Estimates from a network trained on simulations (not calculations):

When Co4Fe9H3Ni8 [I4mm, #107] is calculated with ML-r2SCAN meta-GGA, the energy of formation is 0.0 eV/atom.
We ran ML-r2SCAN meta-GGA on TiPt8 on InAs(001) and found that its interface energy is 0.4 J/m².
When 88SnO2·10ZnO·2HfO2 glass is calculated with ML-r2SCAN meta-GGA (remark: a learned potential made the glass), the static dielectric constant is 15.
When PbMn3O4 [Pm-3n] is calculated with ML-r2SCAN meta-GGA, the bulk modulus is 112 GPa.
We ran ML-r2SCAN meta-GGA on B2Nd2S3Se3 [P21/m, #11] and found that its mean lattice thermal conductivity with one isotope of each element at 300 K by the Boltzmann equation in r2SCAN is 1.1 W/(m K).
When CrCs2H6Rb [P-3m1, #164] is calculated with ML-r2SCAN meta-GGA, the mean electron mass is 1.1 m_e.
When B6Mn2Pd [Pbam, #55] is calculated with ML-r2SCAN meta-GGA, the predicted band gap is 0.0 eV.
When the (001) surface of Mo2Al [I4/m] is calculated with ML-r2SCAN meta-GGA, the surface energy is 2.5 J/m2.